Q: What does ML-r²SCAN with HSE06 band edges give for the YB<sub>12</sub>–Ga<sub>2</sub>AsSb(110) interface (remark: this method failed a lab check)?
A: The Schottky barrier to the conduction band is 0.05 eV.

Task: estimate the ML-r²SCAN result for Sr4Pd2In3 (space group C2/m).
Answer: predicted energy gap 0.00 eV

Task: estimate the ML-r²SCAN result for LaMg<sub>9</sub>In<sub>3</sub> intermetallic (space group C2/m).
Answer: formation energy per atom -0.18 eV atom⁻¹

Task: estimate the ML-r²SCAN result for RhGe on Cd2SeTe(110).
Answer: interfacial energy σ 1.01 J/m²

Q: What does ML-r²SCAN+rVV10 give for Co(0001) bonded to WB(112) (α-MoB structure) (remark: this method failed a lab check)?
A: The interface separation energy is 4.37 J/m².

Task: estimate the ML-r²SCAN result for the LaGe–6H-SiC(000-1) interface.
Answer: interfacial energy σ 1.75 J/m²

Q: What does ML-r²SCAN give for Pd<sub>2</sub>In<sub>2</sub>Sn intermetallic (space group P-3m1)?
A: The predicted energy gap is 0.00 eV.

Task: estimate the ML-r²SCAN result for BaAg2SiSe4 (space group I-42m).
Answer: formation energy per atom -0.92 eV atom⁻¹

Task: estimate the ML-r²SCAN+rVV10 result for Fe and Pd on each other's sites in Fe3Sb6Te4Pd2 (space group P1) (charge: 0).
Answer: E<sub>f</sub> (close antisite pair) 0.31 eV

Task: estimate the ML-r²SCAN result for a (100) slab of PtMoTe<sub>4</sub> (platinum molybdenum telluride) (space group P2<sub>1</sub>/m).
Answer: γ<sub>surf</sub> 0.10 J/m²

Q: What does ML-r²SCAN with HSE06 band edges give for the PdH–c-BN(001) interface (remark: this method failed a lab check)?
A: The Schottky barrier to the conduction band is 3.24 eV.

Task: estimate the ML-r²SCAN result for Ba<sub>2</sub>C<sub>2</sub>F<sub>3</sub>O<sub>6</sub>Y (space group P2<sub>1</sub>/c).
Answer: m<sub>e</sub>* 5.2 m₀

Q: What does ML-r²SCAN give for the (110) La<sub>9</sub>S<sub>2</sub>Se<sub>10</sub>Te<sub>2</sub> surface (space group P-43n)?
A: The work function is 4.22 eV.

Task: estimate the ML-r²SCAN+rVV10 result for Nb(110) bonded to YAlO<sub>3</sub>(100) (orthorhombic perovskite structure) (remark: this method failed a lab check).
Answer: interface separation energy 1.90 J/m²

Task: estimate the ML-HSE06 result for amorphous Si70Sc19Y11 oxynitride with 33% N (remark: a learned potential made the glass).
Answer: predicted band gap E<sub>g</sub> including band-tail states 4.38 eV

Task: estimate the ML-r²SCAN+U result for Ba<sub>2</sub>Co<sub>2</sub>MnF<sub>10</sub> (barium cobalt manganese fluoride) (space group C2/m).
Answer: formation energy per atom -3.23 eV atom⁻¹

Q: What does ML-r²SCAN give for Bi<sub>3</sub>Mg<sub>4</sub>O<sub>22</sub>Sr<sub>3</sub>V<sub>6</sub> (space group C2/c) (temperature: 300)?
A: The Tr(κ<sub>L</sub>)/3 of the isotopically pure material at 300 K (BTE, r2SCAN functional) is 2.23 W/m-K.

Q: What does ML-r²SCAN give for Be3Sn on amorphous ZrO2 (remark: a learned potential made the glass; this method failed a lab check)?
A: The effective work function is 3.65 eV.

Task: estimate the ML-r²SCAN+U result for YNiF<sub>5</sub> (yttrium nickel fluoride) (space group C2/c).
Answer: hole effective mass 14.7 m₀

Q: What does ML-r²SCAN with hybrid band edges give for Ti<sub>0.9</sub>Al<sub>0.1</sub>O<sub>1.95</sub> deposited on InAs (remark: a learned potential made the glass; this method failed a lab check)?
A: The conduction band offset of Ti<sub>0.9</sub>Al<sub>0.1</sub>O<sub>1.95</sub> with respect to InAs is 2.01 eV.

Task: estimate the ML-r²SCAN+rVV10 result for the (01-15) FeGe<sub>7</sub>Se<sub>8</sub> surface (space group R3m) (from the bulk band edges).
Answer: ionisation energy 4.83 eV

Task: estimate the ML-r²SCAN+rVV10 result for non-crystalline Zr<sub>0.74</sub>Mg<sub>0.26</sub>O<sub>1.74</sub> (remark: a learned potential made the glass).
Answer: modulus of elasticity 138 GPa

Task: estimate the ML-r²SCAN+rVV10 result for Rh(001) bonded to TaN-terminated Ta<sub>2</sub>N(10−11) (ε-Fe2N structure) (remark: this method failed a lab check).
Answer: interface separation energy 4.22 J/m²

Q: What does an ML model of a dielectric-dependent hybrid+SOC give for the β-Al<sub>0.75</sub>In<sub>0.25</sub>GaO<sub>3</sub>/β-(Al<sub>0.25</sub>Ga<sub>0.75</sub>)<sub>2</sub>O<sub>3</sub> heterojunction, strained to β-AlIn<sub>0.25</sub>Ga<sub>0.75</sub>O<sub>3</sub> (010) (remark: this method failed a lab check)?
A: The valence band offset of β-Al<sub>0.75</sub>In<sub>0.25</sub>GaO<sub>3</sub> with respect to β-Al<sub>0.5</sub>Ga<sub>1.5</sub>O<sub>3</sub> is -0.05 eV.